{"formula": "Co2Rh5Si", "sg": "Pbam", "xc": "ML-r²SCAN", "estimated E_gap [eV]": 0.00}